Approximate values: calculated results with some random noise added.

We report the approximate HSE06 hybrid DFT ΔE for impurity transfer (bulk Si → bulk Si0.5Ge0.5) for the Br interstitial at the interface between Si0.5Ge0.5 and the Si(111) substrate (2D concentration of 1.95×10¹⁴ atoms per cm²) (remark: another sort of site lies lower; the alloy is an ordered stand-in) as about -0.27 eV.
System: Al replacing Ge or Si at the interface between Si0.5Ge0.5 and the Si(001) substrate (2D concentration of 1.69×10¹⁴ atoms per cm²) (remark: the alloy is an ordered stand-in); functional: approximate HSE06 hybrid DFT; ΔE for impurity transfer (bulk Si → bulk Si0.5Ge0.5): -0.47 eV.
Property: partition energy E_part (in In0.5Ga0.5As − in InP); system: S substituting for As or P at the In0.5Ga0.5As/InP(001) interface (2D concentration of 1.43×10¹⁴ atoms per cm²); approximate r2SCAN meta-GGA value: about 0.0 eV.
The approximate r2SCAN meta-GGA functional places the ΔE for impurity transfer (bulk Si → bulk Si0.75Ge0.25) for the Cl interstitial at the interface between Si0.75Ge0.25 and the Si(001) substrate (2D concentration of 1.69×10¹⁴ atoms per cm²) (remark: the alloy is an ordered stand-in) at about -0.07 eV.
This section concerns Be substituting for Ga or In at the In0.25Ga0.75As/GaAs(001) interface (2D concentration of 1.56×10¹⁴ atoms per cm²), whose partition energy E_part (in In0.25Ga0.75As − in GaAs) in approximate HSE06 hybrid DFT is -0.08 eV.
For reference, the approximate HSE06 hybrid DFT ΔE for impurity transfer (bulk Si → bulk Si0.5Ge0.5) for the Na interstitial at the interface between Si0.5Ge0.5 and the Si(110) substrate (2D concentration of 1.19×10¹⁴ atoms per cm²) (remark: the alloy is an ordered stand-in) is -0.3 eV.
The approximate HSE06 hybrid DFT partition energy E_part (in In0.25Ga0.75As − in GaAs) for O_As at the In0.25Ga0.75As/GaAs(001) interface (2D concentration of 1.56×10¹⁴ atoms per cm²) is -0.32 eV.
Method: approximate r2SCAN meta-GGA; property: ΔE for impurity transfer (bulk Si → bulk Si0.5Ge0.5); structure: Pb replacing Ge or Si at the interface between Si0.5Ge0.5 and the Si(110) substrate (2D concentration of 1.19×10¹⁴ atoms per cm²) (remark: the alloy is an ordered stand-in); value: about -0.1 eV.
With the approximate HSE06 hybrid DFT functional, the partition energy E_part (in Al0.25Ga0.75N − in GaN) for Mg substituting for Al or Ga at the Al0.25Ga0.75N/GaN(0001) interface (2D concentration of 2.85×10¹⁴ atoms per cm²) works out to 0.0 eV.
The approximate HSE06 hybrid DFT prediction for the ΔE for impurity transfer (bulk Si → bulk Si0.5Ge0.5) of Tl in place of Ge or Si at the interface of Si0.5Ge0.5 on Si(111) (1.95×10¹⁴ per cm²) (remark: the alloy is an ordered stand-in) is about -0.29 eV.
Entry for Te in place of Ge or Si at the interface of Si0.75Ge0.25 on Si(001) (1.69×10¹⁴ per cm²) (remark: the alloy is an ordered stand-in): approximate r2SCAN meta-GGA ΔE for impurity transfer (bulk Si → bulk Si0.75Ge0.25) = 0.01 eV.
The entry for Ge substituting for Al or Ga at the Al0.25Ga0.75As/GaAs(001) interface (2D concentration of 1.56×10¹⁴ atoms per cm²) records the approximate r2SCAN meta-GGA partition energy E_part (in Al0.25Ga0.75As − in GaAs) as -0.04 eV.
The approximate r2SCAN meta-GGA functional places the ΔE for impurity transfer (bulk Ge → bulk Si0.5Ge0.5) for the Cl interstitial at the interface between Si0.5Ge0.5 and the Ge(001) substrate (2D concentration of 1.55×10¹⁴ atoms per cm²) (remark: the alloy is an ordered stand-in) at about -0.3 eV.
